{"compound": "Al6WO12", "space_group": "R-3", "system": "O migration by the vacancy mechanism, charge: -2, path: the easiest", "method": "ML-HSE06 on a learned potential's paths", "migration barrier [eV]": 1.5}
{"compound": "HgZr4N3", "space_group": "R3m", "system": "(0001) surface", "method": "ML-r²SCAN", "surface energy γ [J m⁻²]": 1.5}
{"compound": "Al1 Li4 Mg2 Si1", "space_group": "P-4m2", "method": "ML-r²SCAN", "room-temperature resistivity [micro-ohm cm]": 12}
{"compound": "F", "space_group": "Cmce", "system": "at 300 K", "method": "ML-r²SCAN+rVV10", "isotopically pure lattice thermal conductivity [W/(m·K)]": 3}
{"compound": "Ge2 Hf2 Zn1", "space_group": "C2/m", "method": "ML-r²SCAN", "shear modulus [GPa]": 69}
{"compound": "Zr7Ta9C16", "space_group": "P-1", "system": "(010) surface", "method": "ML-r²SCAN", "surface energy γ [J m⁻²]": 1.7}
{"compound": "Ru", "space_group": "Im-3m", "system": "Ru migration by the vacancy mechanism, path: the easiest", "method": "ML-r²SCAN on a learned potential's paths", "migration barrier [eV]": 1.8}
{"compound": "Al1 Cd2 O6 Sb1", "space_group": "P21/c", "method": "ML-r²SCAN", "r2SCAN electronic dielectric constant": 4.3}
{"compound": "Rb6InTe4Cl", "space_group": "P63mc", "method": "ML-HSE", "predicted band gap Eg [eV]": 2.5}
{"compound": "Pm-3m TiRe(111) grown on F-43m ZnTe(110), coincidence cell 3", "method": "ML-r²SCAN+rVV10", "remark": "this method failed a lab check", "interface separation energy [J m⁻²]": 2.3}
{"compound": "non-crystalline In-Sn-O (cation ratio In:Sn = 96:4)", "method": "ML-r²SCAN+rVV10", "remark": "a learned potential made the glass", "energy of formation from the elements [eV per atom]": -1.8}
{"compound": "Li1 P1 Se2", "space_group": "C2/c", "system": "neutral point defect Va_Se, Se-rich limit", "method": "ML-r²SCAN+rVV10", "formation enthalpy [eV]": 1.0}